Within ML-r2SCAN+rVV10, C10H24Pb2O14 (space group P-1) is found to have a shear modulus of elasticity of 10.0 GPa.

AgPdAu3Se4 (space group P42/mcm, No. 132) was studied in ML-GGA-PBEsol, where its shear modulus of elasticity equals 10.2 GPa.

LaRuGa (space group P4/nmm) was studied in ML-r²SCAN, where its shear modulus of elasticity equals 28.6 GPa.

CaAlZn2Ni3Rh2 (space group Pmmm, No. 47) was studied in ML-r²SCAN, where its shear modulus of elasticity equals 61 GPa.